compound, symmetry, case, method, remark, result
film of Pm3̄m FeRh(110) on Cmme Pb₂OClF(001), -, -, ML-r2SCAN+rVV10, this method failed a lab check, work of separation per unit area 1.02 J m⁻²
C₁₀H₁₂FeN₆O₂PdSe₄, "P1̄, #2", -, ML-r2SCAN+rVV10, -, m_e* 3.0 m0
amorphous Sb40Al36Sc17Mg7 oxynitride with 13% N, -, -, ML-DFT (r2SCAN), a learned potential made the glass, estimated E_g (with band tails) 2.69 eV
Ti₀.₆₈Al₀.₃₂OxNy glass (N/(N+O) = 0.16), -, -, ML-r2SCAN+rVV10, a learned potential made the glass, Young's modulus E 150 GPa
Nb₆Fe₃Co₄Si₃Sb₆Rh₂ (100) surface, "P4mm, #99", -, ML-DFT (r2SCAN), -, electron work function 4.37 eV
Mg₈HfIn₂, "Immm, #71", -, ML-DFT (r2SCAN), -, estimated band gap 0.00 eV
Ge₂O₂F₃, "C2/c, #15", -, ML-DFT (r2SCAN), -, formation enthalpy -2.09 eV/atom
Ni₃Ge/InGaAs₂(001), -, -, ML-DFT (r2SCAN), -, interfacial energy σ 1.04 J m⁻²
Y₂Pd₄Ge₃Sb, "P4̄m2, #115", -, ML-DFT (r2SCAN), -, bulk modulus 118 GPa
Fm3̄m KI(110) on a P6₃/mmc BN(0001) substrate, -, -, ML-r2SCAN+rVV10 with HSE06 band edges, -, valence band lineup (KI measured from BN) 0.85 eV
Li₃Ba₁₃Al₁₃As₄Se₈S₂₀, "P4̄2m, #111", -, ML-DFT (r2SCAN), -, estimated band gap 2.24 eV
Tl(101̄0)/monolayer MoSSe (Se side down) contact, -, -, ML-r2SCAN+rVV10, -, work per unit area to rigidly separate the interface 0.41 J m⁻²
CsAl2As2, Cmcm, -, ML-DFT (r2SCAN), -, estimated band gap 0.00 eV
Mn₂V₅Ni₉RhAu, "P4/mmm, #123", -, ML-DFT (r2SCAN), -, Drude plasma frequency 3.22 eV
amorphous As32Ge31Se37, -, -, ML-r2SCAN+rVV10, a learned potential made the glass, formation energy relative to the pure elements -0.05 eV/atom
"Pm3̄m PrMg(100) contact to C2/c Ba₂ZnO₃(001), coincidence cell 2", -, -, ML-r2SCAN+rVV10 with HSE06 band edges, this method failed a lab check; 4f levels left out, electron injection barrier 0.40 eV
Ca₃PdSb₂, "Pnma, #62", -, ML-r2SCAN+rVV10, -, m_e* 0.70 m0
F₁₂H₃₂Cl₂CuTl₄O₈, "P1̄, #2", -, ML-r2SCAN+rVV10, -, hole effective mass 19.5 m0
Si₀.₅₉Sn₀.₃₄Ga₀.₀₇O₁.₉₆₅ glass, -, -, ML-r2SCAN+rVV10, a learned potential made the glass, Young's modulus E 73 GPa
"(W,Gd)O_x-inserted amorphous SiO₂/HfO₂ (inserted cations: 50% W, 50% Gd)", -, -, ML-DFT (r2SCAN), a learned potential made the glass; this method failed a lab check; the HfO2 is largely crystalline, shift in threshold voltage -0.246 V
Bi(BF4)3, P63/m, Ti on Bi's site, ML-r2SCAN with HSE06 band edges, further charges may be stable, ε(+/0) − E_v 3.76 eV
YBiTe, Pnma, -, ML-DFT (r2SCAN), -, Drude plasma frequency 1.18 eV
bilayer FeO(OH), -, -, ML-r2SCAN+rVV10, this method failed a lab check, separation energy per unit area 0.912 J m⁻²
Rb₂HgSnS₄, "I4̄2m, #121", -, ML-hybrid DFT (HSE06), -, estimated band gap 2.92 eV